{"formula": "amorphous Si83C7N10 at 2.292 g/cm³", "xc": "ML-r2SCAN+rVV10", "remark": "a learned potential made the glass", "ΔE_form [eV atom⁻¹]": 0.11}
{"formula": "amorphous Te16.6W12.5O70.8", "xc": "ML-r2SCAN+rVV10", "remark": "a learned potential made the glass", "ΔE_form [eV atom⁻¹]": -1.64}
{"formula": "amorphous InGeSbSe (atomic ratio In:Ge:Sb:Se = 6:15:4:75)", "xc": "ML-r2SCAN+rVV10", "remark": "a learned potential made the glass", "ΔE_form [eV atom⁻¹]": -0.16}
{"formula": "amorphous Hf16.8Zr6.5Al5.8Si5.1O65.7", "xc": "ML-r2SCAN+rVV10", "remark": "a learned potential made the glass", "ΔE_form [eV atom⁻¹]": -3.51}
{"formula": "amorphous CoZrB (atomic ratio Co:Zr:B = 71:11:18)", "xc": "ML-DFT (r2SCAN)", "remark": "a learned potential made the glass", "ΔE_form [eV atom⁻¹]": -0.06}
{"formula": "amorphous SiPCN (atomic ratio Si:P:C:N = 63:11:16:10, 2.284 g/cc)", "xc": "ML-r2SCAN+rVV10", "remark": "a learned potential made the glass", "ΔE_form [eV atom⁻¹]": 0.07}
{"formula": "amorphous BaNi (atomic ratio Ba:Ni = 59:41)", "xc": "ML-DFT (r2SCAN)", "remark": "a learned potential made the glass", "ΔE_form [eV atom⁻¹]": -0.04}
{"formula": "amorphous Si25.37P3.29Te3.29Y0.99O67.05", "xc": "ML-r2SCAN+rVV10", "remark": "a learned potential made the glass", "ΔE_form [eV atom⁻¹]": -2.73}